crystal, symmetry, method, "optical dielectric constant (real part, 633 nm)"
tetragonal Y2CuAl8, P4/mmm, ML-DFT-r2SCAN, 4.8
Y2Zn2SbP, P-6m2, ML-DFT-r2SCAN, 7.5
Sr2InPdGa4, Amm2, ML-DFT-r2SCAN, -2.6
monoclinic Sr3Mn7Ni2Au, C2/m, ML-DFT-r2SCAN, -0.7
tetragonal MgRh2Ga, P4/mmm, ML-DFT-r2SCAN, -0.4
Hf3IrAl3Ge2, P-62m, ML-DFT-r2SCAN, 6.8
Ca2AlSi2, C2/m, ML-DFT-r2SCAN, 7.9
Tm7Ta7NiMoC16, R-3m, ML-DFT-r2SCAN, 3.4
orthorhombic Ag4Mg3Sn, Immm, ML-DFT-r2SCAN, -18.2
tetragonal Hf7GaN2, P4/m, ML-DFT-r2SCAN, 2.5
tetragonal Sr2Os4Ga3Si, P-4m2, ML-DFT-r2SCAN, -1.4
orthorhombic Ba2InSi2, Cmmm, ML-DFT-r2SCAN, 2.5
Ba2Ca7La8Eu, C2/m, ML-DFT-r2SCAN, -8.8
V2NiIn, P4/mmm, ML-DFT-r2SCAN, 8.9
monoclinic Sc6SSe5, C2/m, ML-DFT-r2SCAN, -4.4
tetragonal LaAu5Ga, I-4m2, ML-DFT-r2SCAN, -8.1